Machine-learning estimates, not calculations

| crystal | symmetry | case | functional | remark | result |
|---|---|---|---|---|---|
| monoclinic gallia | - | iodine-phosphorus pair (IO–PGa) | surrogate DFT-HSE06 | shallow levels aren't counted | transition level above valence band (+3/+1) 2.9 eV |
| c-boron nitride | - | chlorine-rhenium pair (ClN–ReB) | ML-predicted DFT-HSE06 | - | binding energy (positive if they attract) (Cl_N(+2) + Re_B(0) → Cl_N–Re_B(+2)) 0.78 eV |
| sinoite (disilicon dinitride oxide) | - | carbon-hydrogen pair (C_O–H_i) | ML-estimated DFT-HSE06 | - | binding energy (positive if they attract) (C_O(-1) + H_i(+1) → C_O–H_i(0)) 2.71 eV |
| 2H-aluminium nitride | - | zinc-lithium pair (Zn_Al–Li_i) | ML-DFT-HSE06 | shallow levels aren't counted | transition level below conduction band (+1/0) 5.31 eV |
| 4H-carborundum | No. 186 | calcium-tungsten pair (CaC–WSi) | ML-predicted DFT-HSE06 | - | binding energy (positive if they attract) (between neutral defects) 3.1 eV |
| bixbyite indium sesquioxide | - | arsenic-fluorine pair (As_In–F_i) | estimated DFT-HSE06 | shallow levels aren't counted | transition level above valence band (+1/-1) 2.58 eV |
| wurtzite GaN | P63mc | Ti on Ga's site next to interstitial H | estimated DFT-HSE06 | - | binding energy (positive if they attract) (Fermi level at the conduction band's bottom) 0.96 eV |
| alpha-aluminium oxide | No. 167 | potassium-vacancy pair (KAl–VAl) | surrogate DFT-HSE06 | shallow levels aren't counted | transition level above valence band (+2/+1) 0.46 eV |
| zinc-blende ZnS | F-43m | Fe on Zn's site next to Na on Zn's site | surrogate DFT-HSE06 | - | binding energy (positive if they attract) (Fe_Zn(+1) + Na_Zn(-1) + h⁺ → Fe_Zn–Na_Zn(+1)) 0.63 eV |
| zinc blende gallium monoarsenide | No. 216 | arsenic-tin pair (AsGa–SnGa) | ML-DFT-HSE06 | shallow levels aren't counted | transition level above valence band (+3/+2) 0.16 eV |
| TiO2 | P42/mnm | P migration by the interstitial mechanism, rutile, charge +3 | ML-predicted DFT-HSE06 | - | migration barrier 1.45 eV |
| Cu2O | Pn-3m | Sr on Cu's site next to interstitial Cu | ML-predicted DFT-HSE06 | - | binding energy (positive if they attract) (Sr_Cu(+1) + Cu_i(+1) → Sr_Cu–Cu_i(+2)) -0.12 eV |
| rutile germanium oxide | No. 136 | arsenic-nickel pair (AsGe–NiGe) | estimated DFT-HSE06 | - | binding energy (positive if they attract) (As_Ge(+1) + Ni_Ge(0) → As_Ge–Ni_Ge(+1)) 0.18 eV |
| zinc blende SiGe | - | gallium-iron pair (Ga_Si–Fe_i), alloy with ordered site occupancy | ML-DFT-HSE06 | - | binding energy (positive if they attract) (Ga_Si(-1) + Fe_i(0) → Ga_Si–Fe_i(-1)) 0.05 eV |
| 2H-WSe2 | P63/mmc | Ca on W's site next to Ge on W's site | ML-predicted DFT-HSE06 | shallow levels aren't counted | transition level above valence band (-2/-3) 1.29 eV |
| α-quartz silicon(IV) oxide | No. 154 | iodine-nitrogen pair (IO–NO) | ML-predicted DFT-HSE06 | - | binding energy (positive if they attract) (I_O(+1) + N_O(-1) → I_O–N_O(0)) 1.58 eV |
| diamond cubic elemental silicon | No. 227 | chlorine-sodium pair (Cl_i–Na_i) | ML-estimated DFT-HSE06 | shallow levels aren't counted | transition level above valence band (+1/0) 0.86 eV |
| ceria (CeO2) | Fm-3m | Ca on Ce's site next to interstitial Mn | estimated DFT-HSE06 | shallow levels aren't counted | transition level above valence band (-1/-2) 3.16 eV |
| monoclinic ZrO2 | P21/c | Nb on Zr's site next to Ti on Zr's site | ML-predicted DFT-HSE06 | - | binding energy (positive if they attract) (between neutral defects) 0.36 eV |
| ZrSiO4 | I41/amd | Ba on Zr's site next to Mo on Si's site | estimated DFT-HSE06 | - | binding energy (positive if they attract) (Ba_Zr(-2) + Mo_Si(-1) → Ba_Zr–Mo_Si(-3)) -0.31 eV |
| germanium-I | - | hydrogen-manganese pair (H_i–Mn_i) | ML-estimated DFT-HSE06 | - | binding energy (positive if they attract) (Fermi level at the conduction band's bottom) 1.47 eV |
| baddeleyite-type hafnium dioxide | - | scandium-silicon pair (ScHf–SiHf) | surrogate DFT-HSE06 | shallow levels aren't counted | transition level above valence band (-2/-3) 5.25 eV |
| zinc blende indium monophosphide | No. 216 | boron-zinc pair (BIn–ZnIn) | surrogate DFT-HSE06 | - | binding energy (positive if they attract) (B_In(0) + Zn_In(-1) → B_In–Zn_In(-1)) -0.05 eV |
| cubic Sc2O3 | Ia-3 | Cl on O's site next to a vacancy of O | ML-DFT-HSE06 | - | binding energy (positive if they attract) (Cl_O(-1) + v_O(0) → Cl_O–v_O(-1)) 0.5 eV |
| HfZrO4 | Pc | Ca on Hf's site next to W on Hf's site, an ordered alloy | ML-predicted DFT-HSE06 | - | binding energy (positive if they attract) (between neutral defects) 5.14 eV |
| cubic aluminium arsenide | - | barium-copper pair (BaAl–CuAl) | estimated DFT-HSE06 | - | binding energy (positive if they attract) (Ba_Al(-1) + Cu_Al(-2) → Ba_Al–Cu_Al(-3)) -0.46 eV |
| indium gallium zinc oxide | No. 10 | vacancy-oxygen pair (v_Ga–O_i), alloy with ordered site occupancy | ML-DFT-HSE06 | shallow levels aren't counted | transition level above valence band (-1/-2) 1.94 eV |
| C | Fd-3m | P on C's site next to interstitial Na | ML-predicted DFT-HSE06 | - | binding energy (positive if they attract) (Fermi level at the conduction band's bottom) 1.75 eV |
| titanium(III) nitride | No. 225 | titanium-vacancy-assisted migration of titanium-site arsenic, rock-salt | surrogate DFT-r2SCAN | - | migration barrier 3.35 eV |
| β-trisilicon tetranitride | - | aluminum-carbon pair (Al_Si–C_i) | surrogate DFT-HSE06 | - | binding energy (positive if they attract) (Al_Si(-1) + C_i(0) → Al_Si–C_i(-1)) 0.29 eV |
| gallium(III) antimonide-I | - | sulfur-sodium pair (S_Sb–Na_i) | ML-estimated DFT-HSE06 | - | binding energy (positive if they attract) (between neutral defects) 0.52 eV |
| CdTe | F-43m | S migration by the vacancy mechanism, zinc-blende, on Te's site, paired with a vacancy of Te, charge -2 | estimated DFT-HSE06 | - | migration barrier 1.88 eV |